# Estimates from a network trained on simulations for possibly hypothetical materials

With ML-r²SCAN, we obtain for Zr4Al11Rh (Pmmm) an elastic constant (C13) of 61 GPa.